Estimates, from a fitted model

Li₁.₉₅Ag₀.₀₅H₂SO₅ (room temperature) — ML-estimated refractive index: 1.46